# Estimates from a network trained on simulations (not first-principles results)

ML-DFT (r2SCAN) run on Pu₂Te₆Tl₃U (C2/m, No. 12), (001) face finished: IP = 3.73 eV
ML-DFT (r2SCAN) run on AlF₆NOZn (Pnma, No. 62), (101) face finished: IP = 7.76 eV
ML-DFT (r2SCAN) run on FN₈Ta₅ (C2/m, No. 12), (001) face finished: IP = 7.01 eV
ML-DFT (r2SCAN) run on NaBeB3O6 (C2221), (010) surface finished: IP = 6.42 eV
ML-r2SCAN+rVV10 run on Ag₂CaO₄Sn (I4̄2m, No. 121), (101) face finished: IP = 5.20 eV
ML-DFT (r2SCAN) run on BaO₄PRb (P2₁/m, No. 11), (001) face finished: IP = 4.37 eV
ML-r2SCAN+rVV10 run on BiFMo₂O₇ (P1̄, No. 2), (111) face finished: IP = 7.97 eV
ML-DFT (r2SCAN) run on Al₂CuGaN₅Si (P2₁, No. 4), (102̄) face finished: IP = 5.13 eV
ML-DFT (r2SCAN) run on Br₃Cl₁₀K₂SnTl (P3m1, No. 156), (101̄1) face finished: IP = 7.09 eV
ML-r2SCAN+rVV10 run on S₄TlY (P4/nbm, No. 125), (001) face finished: IP = 4.05 eV
ML-DFT (r2SCAN) run on Ba2RaWO6 (C2/m), (11-2) surface finished: IP = 5.02 eV
ML-r2SCAN+rVV10 run on OTl₂ (P3̄m1, No. 164), (0001) face finished: IP = 4.72 eV
ML-r2SCAN+rVV10 run on Se₄Tm₂Zn (P3̄m1, No. 164), (0001) face (remark: 4f levels left out) finished: IP = 6.52 eV
ML-r2SCAN+rVV10 run on MoO₆Sc₂ (P4₂/mnm, No. 136), (110) face finished: IP = 7.28 eV
ML-DFT (r2SCAN) run on Ba₃ClSe₄Tl (I4/mcm, No. 140), (112) face finished: IP = 5.28 eV
ML-DFT-PBEsol run on Ge₆N₉Sc (P4̄n2, No. 118), (110) face finished: IP = 5.47 eV
ML-r2SCAN+rVV10 run on Ga₂PtS₆Si (Pmn2₁, No. 31), (110) face finished: IP = 5.95 eV
ML-DFT (r2SCAN) run on Ca₃O₂₀Rh₁₀Sr₂ (Cm, No. 8), (110) face finished: IP = 3.88 eV
ML-r2SCAN+U+rVV10 run on BaNi₂O₆Sr (P6̄m2, No. 187), (112̄0) face finished: IP = 5.40 eV
ML-r2SCAN+rVV10 run on In₂MnNi₂S₅ (C222₁, No. 20), (112) face finished: IP = 5.29 eV
ML-DFT (r2SCAN) run on AgBaCa₂F₈ (P1̄, No. 2), (023̄) face finished: IP = 6.91 eV
ML-DFT (r2SCAN) run on BBe₂ClO₃ (R3̄c, No. 167), (0001) face finished: IP = 8.45 eV
ML-r2SCAN+rVV10 run on Cs₃Ga₄NaTe₆ (C2/m, No. 12), (100) face finished: IP = 3.26 eV
ML-DFT (r2SCAN) run on PSeTe (P2₁3, No. 198), (110) face finished: IP = 5.29 eV